A fitted model's guesses for real and hypothetical materials (not first-principles results):

Ru-doped Al at 900 K / ML-DFT-r2SCAN / grain boundary segregation free energy: -0.47 eV
Zn₂CaSi₂ [I4/mmm], (103) face / an ML model of the study of adsorption in HSE06 (starting from r2SCAN's structures) / hydrogen adsorption energy calculated with the HSE06 hybrid functional: -0.26 eV